Within ML-r2SCAN with HSE06 band edges, gallium-site cobalt (Co(Ga)) in Sr3Ga2P4 (strontium gallium phosphide) in C2/c (under the most favorable growth conditions for the defect) (remark: further charges may be stable) is found to have a formation energy (E_F = E_g/2) of 0.7 eV.
Within ML-HSE06, Pb7IClF12 in P-6 is found to have a predicted VBM–CBM gap of 4.5 eV.